Calculated results with some random noise added

When hydrogen in an interstitial position next to oxygen in an interstitial position in β-Si3N4 is calculated with approximate HSE06, the binding energy E_b (neutral pair from neutral constituents, > 0 is attractive) is 2.99 eV.

We ran approximate HSE06 on carbon on the aluminum site next to carbon on the oxygen site in alpha-Al2O3 (remark: the host may rearrange around C_Al–C_O(+4); a level of C_Al–C_O may be missing) and found that its binding energy E_b (C_Al^{•} + C_O^{•••} → (C_Al-C_O)^{••••}, > 0 is attractive) is 3.44 eV.

We ran approximate HSE06 on sulfur on the oxygen site next to fluorine in an interstitial position in monoclinic HfO2 (remark: S_O–F_i can rearrange into a lower defect; the host may rearrange around F_i(0); F_i can rearrange into a lower defect) and found that its binding energy E_b (S_O^{••} + F_i^{×} → (S_O-F_i)^{••}, > 0 is attractive) is 2.49 eV.

When silicon on the gallium site next to fluorine in an interstitial position in InGaZnO4 in No. 10 (an ordered alloy) is calculated with approximate HSE06 (remark: Si_Ga–F_i(+2) can rearrange into a lower defect; Si_Ga–F_i can rearrange into a lower defect; the host may rearrange around Si_Ga–F_i(+2); F_i can rearrange into a lower defect), the binding energy E_b (Fermi energy at the valence band edge, > 0 is attractive) is -0.39 eV.

We ran approximate HSE06 on carbon on the oxygen site next to hafnium on the silicon site in α-quartz SiO2 in No. 154 (remark: C_O–Hf_Si(+2) may not be converged; the host may rearrange around C_O–Hf_Si(+2)) and found that its binding energy E_b (C_O^{••} + Hf_Si^{×} → (C_O-Hf_Si)^{••}, > 0 is attractive) is 1.34 eV.

When O on N's site next to a vacancy of N in h-BN in P63/mmc is calculated with approximate HSE06 (remark: O_N–v_N can rearrange into a lower defect), the binding energy E_b (O_N^{•} + Vac_N^{•} → (O_N-Vac_N)^{••}, > 0 is attractive) is -1.37 eV.

When boron on the aluminum site next to scandium on the aluminum site in wurtzite AlN is calculated with approximate HSE06, the binding energy E_b (neutral pair from neutral constituents, > 0 is attractive) is 0.59 eV.

We ran approximate HSE06 on carbon on the nitrogen site next to nitrogen on the oxygen site in sinoite (Si2N2O) and found that its binding energy E_b (C_N^{×} + N_O^{×} → (C_N-N_O)^{×}, > 0 is attractive) is 0.55 eV.

We ran approximate HSE06 on lithium on the gallium site next to lithium on the gallium site in beta-Ga2O3 in No. 12 and found that its binding energy E_b (Li_Ga′′ + Li_Ga′ → (Li_Ga-Li_Ga)′′′, > 0 is attractive) is 0.23 eV.

We ran approximate HSE06 on tellurium on the antimony site next to hydrogen in an interstitial position in cubic GaSb (remark: the host may rearrange around Te_Sb–H_i(0)) and found that its binding energy E_b (Fermi energy at the valence band edge, > 0 is attractive) is -0.28 eV.

We ran approximate HSE06 on C on Si's site next to a vacancy of Si in 4H-SiC in P63mc (remark: C_Si–v_Si can rearrange into a lower defect; v_Si(-4) may not be converged; v_Si can rearrange into a lower defect) and found that its binding energy E_b (Fermi energy at the conduction band edge, > 0 is attractive) is 0.22 eV.

We ran approximate HSE06 on a vacancy of O next to a vacancy of O in rutile GeO2 in P42/mnm and found that its binding energy E_b (neutral pair from neutral constituents, > 0 is attractive) is 1.31 eV.